Neural-network predictions for known or invented materials

Formula	Method	Remark	Work of separation [J/m²]
rutile IrO2 (110)/tetragonal Ba2ZrO4 (001)	ML-r2SCAN+rVV10	this method failed a lab check	1.34
hexagonal Ru (0001)/zircon-type NbBO4 (100)	ML-r2SCAN+rVV10	this method failed a lab check	1.70
fcc Au (111)/rhombohedral LaCuO3 (10-14)	ML-r2SCAN+rVV10	this method failed a lab check	1.34
monoclinic LaTaO4 (001)/tetragonal HfO2 (101)	ML-r2SCAN+rVV10	this method failed a lab check	1.63